Surrogate-model predictions

| formula | method | remark | interfacial work of separation [J/m^2] |
|---|---|---|---|
| hexagonal V2AlC (0001) grown on tetragonal CaHBr (001) | estimated r2SCAN+rVV10 | this method failed a lab check: work of separation | 0.43 |
| cubic NdSb (100) grown on tetragonal Ta3B2 (110) | estimated r2SCAN+rVV10 | - | 2.47 |
| P63/mcm Zr5Ge3(10-10) on P21/m Bi2In4S9(100) | estimated r2SCAN+rVV10 | this method failed a lab check: work of separation | 1.89 |
| Fm-3m LaH2(110) on Pm-3n V3Sb(110) | estimated r2SCAN+rVV10 | - | 2.51 |
| cubic NdS (100) grown on cubic TiRu (110) | estimated r2SCAN+rVV10 | - | 2.1 |
| tetragonal Zr3Si (100) grown on cubic CoSi2 (110) | estimated r2SCAN+rVV10 | - | 4.25 |
| Pm-3m LuPd(110) on I41/amd HfSiO4(110) | estimated r2SCAN+rVV10 | this method failed a lab check: work of separation | 1.84 |
| monoclinic CuAl (11-2) grown on cubic Na2Te (110) | estimated r2SCAN+rVV10 | this method failed a lab check: work of separation | 0.8 |
| cubic V (100) grown on monoclinic Ba2ZnO3 (001) | estimated r2SCAN+rVV10 | this method failed a lab check: work of separation | 1.55 |
| hexagonal YSF (0001) grown on orthorhombic YF3 (101) | estimated r2SCAN+rVV10 | - | 1.07 |
| P-3m1 MgBe2N2(0001) on Fm-3m SrCl2(111) | estimated r2SCAN+rVV10 | - | 0.26 |
| cubic LaSn3 (110) grown on orthorhombic Nb2B3 (010) | estimated r2SCAN+rVV10 | - | 2.84 |
| tetragonal Mo2N (101) grown on cubic Ar (110) | estimated r2SCAN+rVV10 | this method failed a lab check: work of separation | 0.26 |
| hexagonal NiAs (10-11) grown on cubic RbBr (100) | estimated r2SCAN+rVV10 | this method failed a lab check: work of separation | 0.47 |
| hexagonal Ti3Se4 (11-20) grown on cubic Mo3Ge (100) | estimated r2SCAN+rVV10 | - | 1.95 |
| cubic Cs (111) grown on cubic CdSe (111)A | estimated r2SCAN+rVV10 | this method failed a lab check: work of separation | 1.44 |
| P63/mmc Hf2S(10-12) on P21/c LaVO4(010) | estimated r2SCAN+rVV10 | this method failed a lab check: work of separation | 2.23 |
| cubic RuAl (100) grown on hexagonal LaSeF (10-14) | estimated r2SCAN+rVV10 | this method failed a lab check: work of separation | 2.22 |
| I4/mmm ZrH2(101) on Pa-3 PdSb2(100) | estimated r2SCAN+rVV10 | - | 1.45 |
| cubic NdZn (110) grown on orthorhombic Zr2Se (100) | estimated r2SCAN+rVV10 | - | 1.68 |
| cubic GdSb (100) grown on hexagonal Tc (0001) | estimated r2SCAN+rVV10 | - | 2.8 |
| monoclinic ScAl3N4 (010) [wurtzite (11-20)] grown on orthorhombic MgNb2O6 (100) | estimated r2SCAN+rVV10 | - | 1.78 |
| rhombohedral PdCoO2 (01-15) grown on tetragonal SnO2 (101) | estimated r2SCAN+rVV10 | this method failed a lab check: work of separation | 1.79 |
| rhombohedral Al4C3 (0001) grown on tetragonal SrZnF4 (001) | estimated r2SCAN+rVV10 | - | 0.84 |
| R-3m AgScO2(0001) on F-43m ZnS(100) | estimated r2SCAN+rVV10 | - | 1.99 |
| orthorhombic Ag3PSe4 (010) grown on rhombohedral RbErS2 (0001) | estimated r2SCAN+rVV10 | - | 0.35 |
| P63/m Nb3Se4(10-10) on I4/mcm Ni2B(110) | estimated r2SCAN+rVV10 | - | 2.01 |
| hexagonal Nb3S4 (10-10) grown on rhombohedral BaSiF6 (10-10) | estimated r2SCAN+rVV10 | this method failed a lab check: work of separation | 0.58 |
| cubic ZnS (111)A grown on cubic Mg2Si (111) | estimated r2SCAN+rVV10 | - | 1.07 |
| orthorhombic RuB2 (001) grown on hexagonal NbSi2 (10-10) | estimated r2SCAN+rVV10 | - | 4.85 |
| F-43m CdSe(110) on I4/mmm K2HgO2(110) | estimated r2SCAN+rVV10 | - | 0.38 |
| orthorhombic HfGe2 (001) grown on orthorhombic CuSe2 (010) | estimated r2SCAN+rVV10 | - | 1.35 |